These calculated values have been blurred a little, so none is exact

With approximate HSE06, we obtain for As on Si's site next to Se on Si's site in c-Si a binding energy, neutral complex from neutral partners of 1.08 eV. With approximate HSE06, we obtain for aluminum in place of one lanthanum atom next to nitrogen in place of one oxygen atom in A-type La2O3 a reaction energy gain for Al_La(0) + N_O(-1) → Al_La–N_O(-1) of 0.21 eV. With approximate HSE06, we obtain for a complex of Lu replacing a Hf atom and Sr substituting for Hf in m-HfO2 (remark: the host may rearrange around Lu_Hf–Sr_Hf(-1); the host may rearrange around Sr_Hf(0)) a charge-conserving binding energy for Lu_Hf(-1) + Sr_Hf(0) → Lu_Hf–Sr_Hf(-1) of 0.2 eV. With approximate HSE06, we obtain for a complex of the C_N substitutional defect and Ti occupying one Si site at nearest-neighbour separation in beta-Si3N4 a neutral complex dissociation energy of -0.16 eV. Calculations on Y occupying one Ti site and an empty O lattice site side by side in anatase TiO2 (I41/amd) with approximate HSE06 (remark: Y_Ti–v_O(+1) is lower with its parts further apart) yield an energy released by the reaction Y_Ti(-1) + v_O(+2) → Y_Ti–v_O(+1) of 0.14 eV. With approximate HSE06, we obtain for the Mn_Ga-P_N pair in alpha-GaN a complex binding energy with E_F at the conduction band's bottom of -0.24 eV. Calculations on Y on Al's site next to Zn on Al's site in corundum (Al2O3) with approximate HSE06 yield a pair binding energy (Y_Al(0) + Zn_Al(0) → Y_Al–Zn_Al(0)) of 0.05 eV. Calculations on Zn on In's site next to Zr on In's site in bixbyite In2O3 with approximate HSE06 yield an energy gain upon Zn_In(-1) + Zr_In(+1) → Zn_In–Zr_In(0) of 0.68 eV. Calculations on F substituting for O in the first coordination shell of the N_O substitutional defect in monoclinic ZrO2 with approximate HSE06 yield a defect-pair binding energy for F_O(+1) + N_O(+2) → F_O–N_O(+3) of -0.47 eV. With approximate HSE06, we obtain for the first-neighbour pair formed by N at a site normally held by O and the Sc-on-Mg substitution in periclase (MgO) an energy lowering upon pairing, N_O(-1) + Sc_Mg(+1) → N_O–Sc_Mg(0) of 0.74 eV. Calculations on substitutional Li on the Zn site immediately neighbouring a single O vacancy in wurtzite ZnO with approximate HSE06 (remark: a level of Li_Zn(0) may be missing; Li_Zn probably holds its hole too weakly here) yield a binding energy for E_F pinned at the valence band's top of 1.17 eV. Calculations on a complex of a Bi_Ge substitution and substitutional Sn on the Ge sublattice in germanium with approximate HSE06 yield an energy released by the reaction Bi_Ge(+1) + Sn_Ge(0) → Bi_Ge–Sn_Ge(+1) of 0.07 eV. Calculations on a vacancy on the tin site beside a vacancy on the oxygen site in litharge-type SnO with approximate HSE06 yield a binding energy with the Fermi level at the conduction band's bottom of 0.84 eV. With approximate HSE06, we obtain for the first-neighbour pair formed by substitutional F on the O site and a vacant O site in HfZrO4 (Pc) (an ordered alloy) a complex binding energy for total charge +1 of 0.11 eV. Calculations on the Si_Sc-Si_Sc pair in bixbyite Sc2O3 with approximate HSE06 (remark: some electrons of Si_Sc–Si_Sc(-4) may be the host's own) yield a binding energy of the complex formed via Si_Sc(-1) + Si_Sc(-1) + 2 e⁻ → Si_Sc–Si_Sc(-4) of 1.04 eV. With approximate HSE06, we obtain for N occupying one As site as a nearest neighbour of one H atom in an interstitial position in zinc-blende GaAs (F-43m) a binding energy (Fermi level at mid-gap) of 1.47 eV. Calculations on the 1NN complex of substitutional C on the S site with a vacant S site in 2H-MoS2 (P63/mmc) with approximate HSE06 yield a defect-pair binding energy for C_S(-1) + v_S(-1) → C_S–v_S(-2) of 0.21 eV. Calculations on C on B's site next to S on N's site in cubic BN with approximate HSE06 (remark: C_B–S_N(-2) can rearrange into a lower defect; C_B–S_N(-2) has rearranged away from the named sites; C_B–S_N can rearrange into a lower defect) yield a binding energy of the -2 complex of 1.69 eV. With approximate HSE06, we obtain for a nearest-neighbor pair of N at an O site and substitutional F on the O sublattice in rutile SnO2 a binding energy for all-neutral constituents of 1.16 eV.